These calculated values have been blurred a little, so none is exact

compound & case & functional & binding energy of the +1 complex [eV] \\
\hline
ferroelectric orthorhombic HfO2 & Si on Hf's site next to interstitial H & approximate HSE06 & 0.7 \\